Estimates for ideal, clean interfaces

Q: What does estimated r²SCAN+rVV10 give for the WSi2(110)/V3Sb(111) interface?
A: The work of separation is 4.16 J/m².

Q: What does estimated r²SCAN+rVV10 give for the Ca3V2O8(201)/Sr3P2O8(01-15) interface?
A: The work of separation is 1.73 J/m².

Task: estimate the estimated r²SCAN+rVV10 result for the NiAl(111)/wurtzite CuI(10-10) interface (remark: this method failed a lab check: work of separation).
Answer: work of separation 1.7 J/m²

Task: estimate the estimated r²SCAN+rVV10 result for R-3c Ga2O3(0001) on R3m MoS2(0001).
Answer: work of separation 0.47 J/m²

Q: What does estimated r²SCAN+rVV10 give for the Ba2CaWO6(112)/NiFe2O4(100) [spinel (110)] interface?
A: The work of separation is 2.75 J/m².

Q: What does estimated r²SCAN+rVV10 give for Fm-3m LaS(100) on P42/mnm ZnF2(100) (remark: this method failed a lab check: work of separation)?
A: The work of separation is 1.17 J/m².

Q: What does estimated r²SCAN+rVV10 give for the MnPt(001)/AgScSe2(10-10) interface (remark: this method failed a lab check: work of separation)?
A: The work of separation is 1.98 J/m².

Task: estimate the estimated r²SCAN+rVV10 result for the RhSi(110)/InS(010) interface (remark: this method failed a lab check: work of separation).
Answer: work of separation 1.25 J/m²